Estimated by a model fitted to DFT

At the estimated r2SCAN+rVV10 level, Nb3B2(100) (P4/mbm) deposited on AgI(110) (F-43m) (remark: this method failed a lab check: work of separation) shows a work of separation of 1.66 J/m^2. At the estimated r2SCAN+rVV10 level, Ni(111) (Fm-3m) deposited on ZnSnSb2(110) (I-42d) (remark: this method failed a lab check: work of separation) shows a work of separation of 2.11 J/m^2.